Compound	Symmetry	Theory	Estimated electronic band gap [eV]
ZnCaRb2F6	Fm-3m	ML-HSE06 hybrid DFT	7.96
NiTa4Te4	Pbam	ML-HSE06 hybrid DFT	0.00
W5N6Cl4O35	P2_1	ML-HSE06 hybrid DFT	3.64
SnIn6Pb2Sr3O18	P3m1	ML-HSE06 hybrid DFT	2.64
SnNaI3	R3c	ML-DD-r2SCANH with spin-orbit coupling	2.66
HgGa4As4S	I-4	ML-HSE06 hybrid DFT	1.05
W3SeS5	C2/m	ML-HSE06+D3	1.35
CaSr2Ra3F12	P4/mmm	ML-HSE06 hybrid DFT	8.11
Li4CaW3O12	P2/c	ML-HSE06 hybrid DFT	5.28
Nb5Se8	Pmn2_1	ML-HSE06 hybrid DFT	0.00
Cr2SiO4	Fddd	ML-GW (G0W0@r2SCAN)	4.03
In5As3Se2S	Pmm2	ML-HSE06 hybrid DFT	0.93
RbP8Au7Se21S3	C2/m	ML-HSE06 hybrid DFT	1.63
Al2Ca2SrO6	R-3m	ML-HSE06 hybrid DFT	4.48
Ag5In6Nb6Sb3O34	R3	ML-QSGW	4.46
Np3LiNa2Se6	C2/m	ML-HSE06 hybrid DFT	1.26